Surrogate-model predictions

| formula | theory | remark | work of separation [J/m²] |
|---|---|---|---|
| P-3m1 Sc2C(01-11) on Pnma SrY2O4(001) | ML-estimated r2SCAN+rVV10 | this method failed a lab check: work of separation | 1.48 |
| cubic Ir(111) deposited on α-Ta(110) | ML-estimated r2SCAN+rVV10 | - | 6.35 |
| tetragonal FePt(100) deposited on tetragonal TiAlN₂(001) [rock salt (100)] | ML-estimated r2SCAN+rVV10 | - | 2.98 |
| fcc Cu(111) deposited on cubic ScSb(100) | ML-estimated r2SCAN+rVV10 | - | 1.92 |
| hexagonal Sr(0001) deposited on Cu3Au-type NbIr₃(100) | ML-estimated r2SCAN+rVV10 | - | 2.66 |
| orthorhombic MoGe₂(001) deposited on trigonal Ta₂C(01-11) | ML-estimated r2SCAN+rVV10 | - | 3.71 |
| P63/mmc Zr(10-11) on Pm-3m Ti3InN(100) | ML-estimated r2SCAN+rVV10 | - | 3.74 |
| Pnma Co2Si(100) on Cmcm ZrSi2(010) | ML-estimated r2SCAN+rVV10 | - | 5.83 |
| orthorhombic NiSi(111) deposited on rhombohedral CdCN₂(11-20) | ML-estimated r2SCAN+rVV10 | this method failed a lab check: work of separation | 1.37 |
| tetragonal Ir₃Si(101) deposited on CsCl-type HoMg(100) | ML-estimated r2SCAN+rVV10 | - | 4.27 |
| cubic Mo₃Ge(100) deposited on cubic Xe(100) | ML-estimated r2SCAN+rVV10 | this method failed a lab check: work of separation | 0.29 |
| high-temperature BaGeO₃(001) deposited on tetragonal BaWO₄(101) | ML-estimated r2SCAN+rVV10 | - | 0.68 |
| cubic LaRh₂(100) deposited on cubic SrTiO₃(100) | ML-estimated r2SCAN+rVV10 | this method failed a lab check: work of separation | 2.17 |
| cubic TaIr₃(100) deposited on trigonal SrZn₂As₂(10-11) | ML-estimated r2SCAN+rVV10 | this method failed a lab check: work of separation | 2.43 |
| cubic LaMg(110) deposited on tetragonal Ni₂B(101) | ML-estimated r2SCAN+rVV10 | - | 3.37 |
| Fm-3m NbC(100) on Fm-3m RbCl(100) | ML-estimated r2SCAN+rVV10 | this method failed a lab check: work of separation | 0.41 |